Machine-learning estimates, not calculations

Calculations on migration of the vanadium interstitial in YOF (yttrium oxyfluoride) (R-3m) (rhombohedral, doubly positive) with ML-estimated r2SCAN yield a migration barrier of 1.9 eV. Calculations on interstitial Bi atoms in charge state +1 in SiC (4H) with surrogate HSE06 yield a diffusion barrier of 2.08 eV. Calculations on Hf on interstitial sites, q = 0 in zinc-blende GaAs with estimated HSE06 yield a migration barrier of 1.64 eV. Calculations on C migration by the interstitial mechanism in GaSb (F-43m) (zinc-blende, charge +2) with ML-estimated HSE06 yield an activation energy for migration of 0.87 eV. Calculations on Ti(i), q = +3 in HfO2 (P21/c) (monoclinic) with ML-r2SCAN yield an energy barrier for diffusion (excluding formation) of 2.53 eV. With estimated r2SCAN, we obtain for the Ta_Au-V_Au pair in fcc Au a kinetic barrier to long-range diffusion of 1.05 eV. Calculations on I substituting Ni and migrating via a Ni vacancy in fluorite-type NiSi2 with estimated r2SCAN yield a migration barrier of 3.13 eV. Calculations on the 0 state of the Ru interstitial in Si2N2O (Cmc21) (orthorhombic) with estimated HSE06 yield a rate-limiting migration barrier of 0.79 eV. With surrogate r2SCAN, we obtain for interstitial palladium diffusion in Ga2O3 (C2/m) (β-phase, charge 0) an activation energy for migration of 0.31 eV. With ML-r2SCAN, we obtain for vacancy-assisted S on Nb sites (with V_Nb) in Nb (Im-3m) (bcc) a migration barrier of 1.1 eV. With ML-predicted r2SCAN, we obtain for substitutional Au on the Pt sublattice diffusing with a Pt vacancy in Pt (fcc) a long-range migration barrier of 1.44 eV. With ML-predicted r2SCAN, we obtain for the interstitial Ru atom with charge +3 in Ge (diamond-cubic) a migration barrier of 1.01 eV.